Machine-learning estimates for materials that may not exist:

Ba3Sb14 (P21/c), interstitial H, in the growth that favours it most by ML-r2SCAN with HSE06 band edges (remark: further charges may be stable) => formation energy for E_F in the middle of the band gap 1.33 eV
Th3HfO8 (P21/c), interstitial H by an ML model of the study of a defect (r2SCAN, against HSE06's band edges) (remark: further charges may be stable) => E_f(defect) at E_F = (E_V + E_C)/2 for the most favorable chemical potentials 1.08 eV
PtGeSe (Pca21), interstitial H by an ML model of the study of a defect (r2SCAN+rVV10, against HSE06's band edges) (remark: further charges may be stable) => E_f(defect) at E_F = (E_V + E_C)/2 for the most favorable chemical potentials 1.47 eV
orthorhombic Mg₅Zn₅As₆F₂ (#38), As-on-F antisite, growth conditions giving the lowest defect formation energy by ML-r2SCAN+rVV10 with HSE06 band edges (remark: further charges may be stable) => formation energy for E_F in the middle of the band gap 2.09 eV
monoclinic Sc₂Si₂S₇ (#7), Si-on-S antisite, growth conditions giving the lowest defect formation energy by ML-r2SCAN with HSE06 band edges (remark: further charges may be stable) => formation energy for E_F in the middle of the band gap 2.49 eV
monoclinic gallium telluride (GaTe) (#12), substitutional Si on the Te site, growth conditions giving the lowest defect formation energy by ML-r2SCAN+rVV10 with HSE06 band edges (remark: further charges may be stable) => formation energy for E_F in the middle of the band gap 1.52 eV
monoclinic SrCa₂Sc₂Al₄O₁₂ (#14), substitutional Mg on the Sc site, growth conditions giving the lowest defect formation energy by ML-r2SCAN with HSE06 band edges (remark: further charges may be stable) => formation energy for E_F in the middle of the band gap -0.13 eV
trigonal copper scandium sulfide (CuScS₂) (#156), substitutional N on the S site, growth conditions giving the lowest defect formation energy by ML-r2SCAN with HSE06 band edges (remark: further charges may be stable) => formation energy for E_F in the middle of the band gap 1.25 eV